{"formula": "rhombohedral Sn2YBa", "sg": "R3, rhombohedral", "xc": "ML-r²SCAN", "shear modulus [GPa]": 23.0}
{"formula": "triclinic KMo7F12", "sg": "P-1, triclinic", "xc": "ML-r2SCAN+U", "shear modulus [GPa]": 11.2}